crystal	space group	system	functional	remark	result
CsRbY2Zn2Cl12	C2	-	ML-HSE06 hybrid DFT	-	predicted band gap 6.0 eV
V3Be/a-ZrO2 stack	-	-	ML-r2SCAN meta-GGA	a learned potential made the glass	unrelaxed work of separation 3.7 J/m²
amorphous C34Si40N26 at 2.801 g/cm³	-	-	ML-r2SCAN+rVV10	a learned potential made the glass	formation energy -0.2 eV/atom
Pr2Sr2GeO7 (101)	P-421m	from the bulk band edges	ML-HSE06 hybrid DFT	4f levels left out	ionization energy 6.1 eV
BaMnAl2I9Br	P-1	-	ML-r2SCAN+U+rVV10	-	mean electron mass 3 m_e
PrZn3	Pnma	interchange of one Pr atom and one Zn atom, charge: 0	ML-r2SCAN meta-GGA	-	energy to exchange two nearby atoms 2.3 eV
Ta-terminated TaN(10−11) (tungsten carbide structure) with an Os(0001) overlayer	-	-	ML-r2SCAN+rVV10	this method failed a lab check	work of separation 5.2 J/m²
bcc cobalt	-	isolated Ga solute atom	ML-r2SCAN meta-GGA	-	heat of solution from its element -0.6 eV
CaMg3SiN4	I41/a	interstitial H atom, under the most favorable growth conditions for the defect	ML-r2SCAN with HSE06 band edges	further charges may be stable	formation energy with Fermi level in mid gap 0.9 eV
LaNbO4	P21/c	V on Nb's site, in the growth that favours it most	ML-r2SCAN with HSE06 band edges	further charges may be stable	formation energy with Fermi level in mid gap 0.5 eV
Ga3Cr/a-Al2O3 stack	-	-	ML-r2SCAN meta-GGA	a learned potential made the glass; this method failed a lab check	effective work function 4.0 eV
MgFe8Ir	P63/mmc	(20-21) surface	ML-r2SCAN meta-GGA	-	surface energy 2.1 J/m2